# Machine-learning estimates for real and hypothetical materials

1. ZrVGe (Pnma): ML-r²SCAN R(650 nm) 52.4 %